Estimated by a model fitted to DFT

{"formula": "ZrO2 (zirconium(IV) oxide)", "sg": "P21/c, #14", "case": "Ni–vacancy pair moving on the Zr sublattice, monoclinic, doubly negative", "xc": "estimated r²SCAN", "migration barrier [eV]": 3.08}
{"formula": "zinc-blende InP", "sg": "F-43m", "case": "interstitial F next to interstitial N", "xc": "ML-predicted HSE06", "Eb for EF at midgap (positive means attraction) [eV]": 0.92}
{"formula": "cubic boron monoarsenide", "sg": "F-43m, #216", "case": "K incorporated on the B sublattice paired with Hf incorporated on the B sublattice", "xc": "estimated HSE06", "Eb for (Hf_B-K_B) (q = 0) from Hf_B (q = +1) + K_B (q = -1) (positive means attraction) [eV]": 0.71}
{"formula": "ordered Hf0.5Zr0.5O2", "sg": "Pc, #7", "case": "O monovacancy paired with Ca incorporated on the Hf sublattice, chemically ordered alloy", "xc": "ML-predicted HSE06", "remark": "shallow levels aren't counted", "transition level ε(0/-) measured down from the CBM [eV]": 1.33}
{"formula": "cubic Sc2O3", "sg": "Ia-3", "case": "Ga on Sc's site next to interstitial Sc", "xc": "surrogate HSE06", "Eb for EF at the CBM (positive means attraction) [eV]": 1.51}
{"formula": "alpha-Al2O3", "sg": "R-3c", "case": "Ge on Al's site next to Sb on Al's site", "xc": "ML-predicted HSE06", "Eb for neutral defects (positive means attraction) [eV]": 0.46}
{"formula": "rutile tin(IV) oxide", "sg": "P42/mnm, #136", "case": "Ti incorporated on the Sn sublattice paired with Ge incorporated on the Sn sublattice", "xc": "ML-estimated HSE06", "Eb for EF at the CBM (positive means attraction) [eV]": 0.03}
{"formula": "bixbyite diindium trioxide", "sg": "Ia-3, #206", "case": "interstitial F atom paired with Ga incorporated on the O sublattice", "xc": "estimated HSE06", "Eb for (Ga_O-F_i) (q = -1) from Ga_O (q = 0) + F_i (q = -1) (positive means attraction) [eV]": 0.77}
{"formula": "AlN (aluminium nitride)", "case": "Se incorporated on the N sublattice paired with As incorporated on the N sublattice", "xc": "estimated HSE06", "remark": "shallow levels aren't counted", "transition level ε(3+/2+) measured down from the CBM [eV]": 5.25}
{"formula": "tungstenite (tungsten(IV) sulfide)", "sg": "P63/mmc, #194", "case": "Si incorporated on the S sublattice paired with O incorporated on the S sublattice", "xc": "ML-estimated HSE06", "remark": "shallow levels aren't counted", "acceptor ionization energy (0/-) [eV]": 0.76}
{"formula": "SiC (carborundum)", "sg": "P63mc, #186", "case": "Mn hopping between interstitial positions, 4H, net charge 0", "xc": "surrogate r²SCAN", "migration barrier [eV]": 2.51}
{"formula": "monoclinic HfO2", "sg": "P21/c", "case": "B on Hf's site next to F on O's site", "xc": "surrogate HSE06", "Eb for (B_Hf-F_O) (q = +2) from B_Hf (q = +1) + F_O (q = +1) (positive means attraction) [eV]": 0.41}
{"formula": "beta-gallium sesquioxide", "case": "O-on-Ga antisite defect paired with C incorporated on the O sublattice", "xc": "ML-estimated HSE06", "remark": "shallow levels aren't counted", "transition level ε(3+/2+) measured from the VBM [eV]": 2.2}
{"formula": "SrTiO3 (strontium titanium trioxide)", "sg": "I4/mcm, #140", "case": "Se hopping between interstitial positions, tetragonal, net charge +6", "xc": "ML-estimated HSE06", "migration barrier [eV]": 2.38}
{"formula": "ceria (ceric oxide)", "case": "interstitial Na atom paired with an O monovacancy", "xc": "ML-predicted HSE06", "remark": "shallow levels aren't counted", "transition level ε(3+/+) measured from the VBM [eV]": 2.61}
{"formula": "C", "sg": "Fd-3m", "case": "interstitial Be next to interstitial Cr", "xc": "estimated HSE06", "Eb for (Be_i-Cr_i) (q = +3) from Be_i (q = +1) + Cr_i (q = +2) (positive means attraction) [eV]": -1.18}